Calculated results with some random noise added

Task: estimate the approximate HSE06 hybrid DFT result for Ga on Al's site next to Mg on Al's site in alpha-Al2O3 [R-3c].
Answer: complex binding energy for Fermi level at the valence band maximum (positive means attraction) 0.4 eV

Q: What does approximate HSE06 hybrid DFT give for the Ga_Si–Hf_Si complex in alpha-quartz silicon dioxide (remark: Ga_Si–Hf_Si(0) has rearranged away from the named sites; Ga_Si–Hf_Si(-1) is lower with its parts further apart)?
A: The (0/-) thermodynamic transition level above the valence band edge is 2.06 eV.